Machine-learning estimates, not calculations

{"formula": "SiC", "sg": "P63mc", "case": "Ni on interstitial sites [+2], 4H", "xc": "estimated r2SCAN", "hopping barrier for long-range diffusion [eV]": 2.27}